{"compound": "Ti4C2SAs", "space_group": "P-6m2", "method": "ML-DFT (r2SCAN)", "lowest plasma frequency [eV]": 2.73}
{"compound": "ScSnRuGe2", "space_group": "R3m", "method": "ML-DFT (r2SCAN)", "lowest plasma frequency [eV]": 3.43}
{"compound": "intermetallic LaCuAl6", "space_group": "P4/mmm", "method": "ML-DFT (r2SCAN)", "lowest plasma frequency [eV]": 3.24}
{"compound": "Y6Bi3SbSe2", "space_group": "C2/m", "method": "ML-r2SCAN+rVV10", "lowest plasma frequency [eV]": 3.62}
{"compound": "intermetallic La2RuAuSn", "space_group": "P21/m", "method": "ML-DFT (r2SCAN)", "lowest plasma frequency [eV]": 2.08}
{"compound": "Sc3Ge5", "space_group": "Fdd2", "method": "ML-DFT (r2SCAN)", "lowest plasma frequency [eV]": 2.44}
{"compound": "intermetallic Sr4PdIn", "space_group": "C2/c", "method": "ML-DFT (r2SCAN)", "lowest plasma frequency [eV]": 1.72}
{"compound": "V2Ni", "space_group": "I4/mmm", "method": "ML-DFT (r2SCAN)", "lowest plasma frequency [eV]": 4.14}